Surrogate-model predictions

We ran ML-DFT-HSE06 on the complex formed by vanadium in an interstitial position and substitutional tungsten on the zirconium site in monoclinic zirconia (P21/c) (remark: shallow levels aren't counted) and found that its (-2/-3) defect level above the top of the valence band is 5.2 eV.

We ran ML-estimated HSE06 on a S_O substitution next to tungsten on the hafnium site in polar orthorhombic HfO2 (remark: shallow levels aren't counted) and found that its transition level above valence band (-5/-6) is 5.9 eV.

When a complex of the Na interstitial and an interstitial Cr atom at nearest-neighbour separation in 3C-SiC (F-43m) is calculated with estimated HSE06 (remark: shallow levels aren't counted), the transition level above valence band (+3/+2) is 0.5 eV.